Approximate values: calculated results with some random noise added.

The predicted valence offset (film less substrate) for a P4̄m2 AlInAs₂(100) [zincblende (110)]/P2₁/c As₂Se₃(010) stack, using approximate r2SCAN+rVV10 with HSE06 band edges, is 0.73 eV.
The approximate r2SCAN+rVV10 with HSE06 band edges data give the valence offset (film less substrate) for P42/nmc HfO2(001) on Pnma CaSnO3(010) as 0.22 eV.
In this work, the valence offset (film less substrate) for a C2/c Ba₂ZnO₃(001)/Fd3̄m Ge(100) stack at the approximate r2SCAN+rVV10 with HSE06 band edges level is -2.9 eV.
The value we adopt for the approximate r2SCAN+rVV10 with HSE06 band edges valence offset (film less substrate) of Fm-3m HfO2(111) on I4/mcm RbN3(100) is about -0.13 eV.
For reference, the approximate r2SCAN+rVV10 with HSE06 band edges valence offset (film less substrate) for a P2₁/c La₂SiO₅(010)/R3̄m Ba₂PCl(0001) stack is -3.60 eV.
With exchange and correlation described by approximate r2SCAN+rVV10 with HSE06 band edges, the valence offset (film less substrate) for C2/m MgMoO4(110) on P-4m2 AlGaAs2(100) [zincblende (110)] is -4.05 eV.
Approximate r2SCAN+rVV10 with HSE06 band edges predicts the valence offset (film less substrate) for a Pmc2₁ ScAlN₂(010) [wurtzite (10-10)]/F4̄3m TiNiSn(110) stack to be -2.08 eV.
Note that the approximate r2SCAN+rVV10 with HSE06 band edges valence offset (film less substrate) for P-43m Cu3VS4(110) on Pnma YCrO3(100) is about 1.09 eV.
Property: valence offset (film less substrate); system: a R3̄ CaPdF₆(011̄2)/Pnnm RuAs₂(010) stack; approximate r2SCAN+rVV10 with HSE06 band edges value: -3.20 eV.
What does approximate r2SCAN+rVV10 with HSE06 band edges give for the valence offset (film less substrate) of a Pnma CaSnO₃(010)/P4₂/nmc HfO₂(001) stack? 0.25 eV.
Note that the approximate r2SCAN+rVV10 with HSE06 band edges valence offset (film less substrate) for a P6₃/mmc WSe₂(0001)/Pnna SnWO₄(010) stack is about 0.32 eV.
Applied to F-43m BeS(110) on Pn-3m Cu2O(110), approximate r2SCAN+rVV10 with HSE06 band edges gives the valence offset (film less substrate) as -1.46 eV.
Based on approximate r2SCAN+rVV10 with HSE06 band edges, the valence offset (film less substrate) for a Pnma SrCaGe(100)/Fm3̄m SrS(100) stack is estimated at about 2.68 eV.
Our approximate r2SCAN+rVV10 with HSE06 band edges estimate of the valence offset (film less substrate) for a F4̄3m GaSb(110)/P4̄m2 Ga₂AsP(112) [zincblende (110)] stack is about 0.13 eV.
Modelling a Pnma YF₃(010)/R3̄m RbLaS₂(101̄4) stack with approximate r2SCAN+rVV10 with HSE06 band edges, one finds that the valence offset (film less substrate) is -5.06 eV.
The approximate r2SCAN+rVV10 with HSE06 band edges prediction for the valence offset (film less substrate) of a Pnma Ca₂Sn(101)/R3m Ga₃PO₇(112̄0) stack is 4.47 eV.
